Machine-learning estimates (not first-principles results):

Q: What does ML-DFT-HSE06 give for triclinic lithium magnesium arsenide (LiMgAs) [P-1]?
A: The predicted bandgap is 2.0 eV.

Task: estimate the ML-DFT-HSE06 result for monoclinic magnesium manganese molybdenum oxide (MgMn2MoO6) [Cm].
Answer: predicted bandgap 2.2 eV

Q: What does ML-DFT-HSE06 give for trigonal barium cadmium tantalum oxide (Ba7CdTa32O88) [P312]?
A: The predicted bandgap is 4.9 eV.

Task: estimate the ML-DFT-HSE06 result for rhombohedral AlGa5SiTe3 [R3m].
Answer: predicted bandgap 0.9 eV